{"formula": "a-Sb₃₀Se₄₈Te₂₂", "xc": "ML-hybrid DFT (HSE06)", "remark": "a learned potential made the glass", "predicted E_gap (excl. tail states) [eV]": 1.4}
{"formula": "amorphous Al58Si42 oxynitride with 16% N", "xc": "ML-hybrid DFT (HSE06)", "remark": "a learned potential made the glass", "predicted bandgap energy with band tails included [eV]": 4.6}
{"formula": "a-Si₀.₈₉Y₀.₁₁OxNy (N/(N+O) = 0.37)", "xc": "ML-hybrid DFT (HSE06)", "remark": "a learned potential made the glass", "predicted bandgap energy with band tails included [eV]": 4.5}
{"formula": "amorphous As24Sb13Si11S52", "xc": "ML-hybrid DFT (HSE06)", "remark": "a learned potential made the glass", "predicted E_gap (excl. tail states) [eV]": 2.5}
{"formula": "amorphous As23Sb28Ga13S36", "xc": "ML-hybrid DFT (HSE06)", "remark": "a learned potential made the glass", "predicted E_gap (excl. tail states) [eV]": 1.7}
{"formula": "a-Si₀.₅₁Y₀.₂₃Al₀.₁₈Ti₀.₀₈O₁.₇₉₅", "xc": "ML-hybrid DFT (HSE06)", "remark": "a learned potential made the glass", "predicted bandgap energy with band tails included [eV]": 4.8}
{"formula": "amorphous Bi26S11Se63", "xc": "ML-r²SCAN+D3", "remark": "a learned potential made the glass", "predicted E_gap (excl. tail states) [eV]": 1.3}
{"formula": "a-Si₀.₅₄Sr₀.₂₈Mg₀.₁₈OxNy (N/(N+O) = 0.23)", "xc": "ML-DFT (r2SCAN)", "remark": "a learned potential made the glass", "predicted bandgap energy with band tails included [eV]": 3.3}
{"formula": "a-Al₀.₆₂Si₀.₃₈OxNy (N/(N+O) = 0.2)", "xc": "ML-DFT (r2SCAN)", "remark": "a learned potential made the glass", "predicted bandgap energy with band tails included [eV]": 3.5}
{"formula": "amorphous Si16Ge13Te71", "xc": "ML-hybrid DFT (HSE06)", "remark": "a learned potential made the glass", "predicted E_gap (excl. tail states) [eV]": 1.4}
{"formula": "a-Al₀.₅₆Ti₀.₃₈Si₀.₀₆O₁.₇₂", "xc": "ML-DFT (r2SCAN)", "remark": "a learned potential made the glass", "predicted bandgap energy with band tails included [eV]": 3.1}
{"formula": "a-Mg₀.₆₁Al₀.₂₁Si₀.₁₈O₁.₂₈₅", "xc": "ML-DFT (r2SCAN)", "remark": "a learned potential made the glass", "predicted bandgap energy with band tails included [eV]": 3.8}
{"formula": "a-As₃₅Ga₁₀Ge₁₀S₄₅", "xc": "ML-r²SCAN+D3", "remark": "a learned potential made the glass", "predicted E_gap (excl. tail states) [eV]": 1.7}
{"formula": "amorphous Se56Al44 oxide", "xc": "ML-DFT (r2SCAN)", "remark": "a learned potential made the glass", "predicted bandgap energy with band tails included [eV]": 3.4}
{"formula": "amorphous Si78Ta22 oxynitride with 29% N", "xc": "ML-DFT (r2SCAN)", "remark": "a learned potential made the glass", "predicted bandgap energy with band tails included [eV]": 2.4}
{"formula": "a-Mg₀.₅₈Si₀.₄₂OxNy (N/(N+O) = 0.05)", "xc": "ML-DFT (r2SCAN)", "remark": "a learned potential made the glass", "predicted bandgap energy with band tails included [eV]": 3.7}